Learned estimates of DFT results for possibly hypothetical materials (not first-principles results).

Interstitial Hf in Ca2HfS4 in Pbam was studied in ML-r²SCAN with HSE06 band edges (remark: further charges may be stable), where its (0/+1) donor level above the valence band equals 2.43 eV. An Er substitutional on Mg (Er_Mg) in BiMgBa2Sb in Cmc2_1 was studied in ML-r²SCAN+rVV10 with HSE06 band edges (remark: further charges may be stable; 4f levels left out), where its (0/+1) donor level above the valence band equals 1.13 eV. A Ga substitutional on As (Ga_As) in nowackiite (Zn3Cu6As4S12) was studied in ML-HSE06 (remark: further charges may be stable), where its (0/+1) donor level above the valence band equals 0.02 eV. Within ML-r²SCAN with HSE06 band edges, a N substitutional on O (N_O) in LiGeBO4 in I-4 (remark: further charges may be stable) is found to have a (0/+1) donor level above the valence band of 1.36 eV. A Se antisite on the Sn site (Se_Sn) in SnMg2Se4 in Pnma was studied in ML-HSE06 (remark: further charges may be stable), where its (0/+1) donor level above the valence band equals 0.64 eV. A Cu interstitial (Cu_i) in Cu5BiS4 in Pmmn was studied in ML-DD-RSH-CAM (remark: further charges may be stable), where its (0/+1) donor level above the valence band equals 0.88 eV. An Ir substitutional on S (Ir_S) in iron sulfarsenide (FeAsS) in P2_1/c was studied in ML-r²SCAN with HSE06 band edges (remark: further charges may be stable), where its (0/+1) donor level above the valence band equals 0.55 eV. Within ML-r²SCAN with HSE06 band edges, a Cr substitutional on As (Cr_As) in gallium(III) arsenide (GaAs) in P6_3mc (remark: further charges may be stable) is found to have a (0/+1) donor level above the valence band of 0.10 eV.